Estimated by a model fitted to DFT

- α-Al2O3 [R-3c], nearest-neighbour configuration of Se occupying one O site and Al substituting for O: ML-estimated HSE06 (remark: shallow levels aren't counted) thermodynamic charge transition level (0/-1) from the valence band 5 eV
- baddeleyite-type HfO2, complex of an As_O substitution and Lu replacing a Hf atom: ML-predicted HSE06 (remark: shallow levels aren't counted) transition level for +4/+2 relative to the VBM 1.94 eV